Output of a DFT surrogate for real and hypothetical materials.

Q: What does an ML model of the study of a defect (r2SCAN+rVV10, against HSE06's band edges) give for the point defect Zr_{V} in O5V2 (C2/m) (remark: further charges may be stable)?
A: The ΔEf of the defect at midgap under optimal growth conditions for its formation is 2.45 eV.

Task: estimate the ML-r2SCAN+rVV10 with HSE06 band edges result for the point defect Co_{i} in Ge7S8Sn (R3m) (growth conditions most conducive to defect formation) (remark: further charges may be stable).
Answer: formation energy with the Fermi level at midgap 1.98 eV

Task: estimate the ML model of the study of a defect (r2SCAN, against HSE06's band edges) result for the point defect P_{i} in HfO2 (P21/c) (remark: further charges may be stable).
Answer: ΔEf of the defect at midgap under optimal growth conditions for its formation 3.89 eV

Task: estimate the ML-r2SCAN with HSE06 band edges result for Ca vacancy in Ca3GeMo3O13 (P-31m) (in the growth that favours it most) (remark: further charges may be stable).
Answer: formation energy with the Fermi level at midgap 1.64 eV

Task: estimate the ML-r2SCAN with HSE06 band edges result for the point defect V_{Ti} in orthorhombic O5Sm2Ti (growth conditions most conducive to defect formation) (remark: further charges may be stable).
Answer: formation energy with the Fermi level at midgap 3.99 eV

Task: estimate the ML-r2SCAN with HSE06 band edges result for the point defect Pd_{Ge} in orthorhombic Ca2Ge (growth conditions most conducive to defect formation) (remark: further charges may be stable).
Answer: formation energy with the Fermi level at midgap 0.77 eV

Q: What does ML-r2SCAN with HSE06 band edges give for the point defect Al_{Ge} in Ge3Si13 (P1) (growth conditions most conducive to defect formation) (remark: further charges may be stable)?
A: The formation energy with the Fermi level at midgap is 0.53 eV.

Task: estimate the ML-r2SCAN with HSE06 band edges result for the point defect P_{S} in InS6Sc3 (R3) (growth conditions most conducive to defect formation) (remark: further charges may be stable).
Answer: formation energy with the Fermi level at midgap 1.72 eV